# Output of a DFT surrogate for possibly hypothetical materials

ML-r²SCAN with HSE06 band edges predicts that Fe in contact with SiGe(100) (remark: this method failed a lab check) has an n-type Schottky barrier height of 0.68 eV. ML-r²SCAN with HSE06 band edges gives ScGa2 in contact with AlN(000-1) (remark: this method failed a lab check) an n-type Schottky barrier height of 2.04 eV. ML-r²SCAN with HSE06 band edges gives ZrB2 in contact with ZnTe(110) (remark: this method failed a lab check) an n-type Schottky barrier height of 0.90 eV. ML-r²SCAN with HSE06 band edges predicts that TiRe in contact with β-Ga2O3(001) (remark: this method failed a lab check) has an n-type Schottky barrier height of -0.11 eV. ML-r²SCAN with HSE06 band edges predicts that YRh5 in contact with GaN(000-1) (remark: this method failed a lab check) has an n-type Schottky barrier height of 0.67 eV. ML-r²SCAN with HSE06 band edges gives Zr3Au on diamond(111) (remark: this method failed a lab check) an n-type Schottky barrier height of 4.01 eV. ML-r²SCAN with HSE06 band edges predicts that V2Ga5 in contact with diamond(110) (remark: this method failed a lab check) has an n-type Schottky barrier height of 4.29 eV. ML-r²SCAN with HSE06 band edges predicts that ReO3 in contact with 6H-SiC(0001) (remark: this method failed a lab check) has an n-type Schottky barrier height of 0.97 eV. ML-r²SCAN with HSE06 band edges predicts that Be4B in contact with ZnO(10-10) (remark: this method failed a lab check) has an n-type Schottky barrier height of -0.38 eV. ML-r²SCAN with HSE06 band edges gives Pt2Sn3 in contact with diamond(100) (remark: this method failed a lab check) an n-type Schottky barrier height of 4.56 eV. ML-r²SCAN with HSE06 band edges predicts that Cr3Ge in contact with CdSe(000-1) (remark: this method failed a lab check) has an n-type Schottky barrier height of 0.12 eV. ML-r²SCAN with HSE06 band edges predicts that Ni2B in contact with β-Ga2O3(100) (remark: this method failed a lab check) has an n-type Schottky barrier height of 0.35 eV. ML-r²SCAN with HSE06 band edges predicts that NbZn3 on ZnO(0001) (remark: this method failed a lab check) has an n-type Schottky barrier height of -0.15 eV. ML-r²SCAN with HSE06 band edges gives YIr on BP(001) (remark: this method failed a lab check) an n-type Schottky barrier height of 0.87 eV. ML-r²SCAN with HSE06 band edges predicts that LuSi in contact with AlGaAs2(001) (remark: this method failed a lab check) has an n-type Schottky barrier height of 0.65 eV. ML-r²SCAN with HSE06 band edges predicts that LaNi3 in contact with InGaP2(001) (remark: this method failed a lab check) has an n-type Schottky barrier height of 0.49 eV. ML-r²SCAN with HSE06 band edges gives CaPb3 in contact with ZnO(10-10) (remark: this method failed a lab check) an n-type Schottky barrier height of -0.14 eV. ML-r²SCAN with HSE06 band edges gives Mg5Ga2 in contact with Ga2AsSb(001) (remark: this method failed a lab check) an n-type Schottky barrier height of 0.00 eV. ML-r²SCAN with HSE06 band edges gives PdCu3 in contact with GaN(000-1) (remark: this method failed a lab check) an n-type Schottky barrier height of 1.99 eV. ML-r²SCAN with HSE06 band edges gives YIr in contact with BAs(001) (remark: this method failed a lab check) an n-type Schottky barrier height of 1.11 eV. ML-r²SCAN with HSE06 band edges gives ScAl3 on AlN(000-1) (remark: this method failed a lab check) an n-type Schottky barrier height of 1.94 eV. ML-r²SCAN with HSE06 band edges gives Ru2B3 in contact with Si(100) (remark: this method failed a lab check) an n-type Schottky barrier height of 0.52 eV. ML-r²SCAN with HSE06 band edges predicts that MoB on ZnTe(110) (remark: this method failed a lab check) has an n-type Schottky barrier height of 1.02 eV. ML-r²SCAN with HSE06 band edges gives TiSi in contact with 6H-SiC(0001) (remark: this method failed a lab check) an n-type Schottky barrier height of 0.91 eV.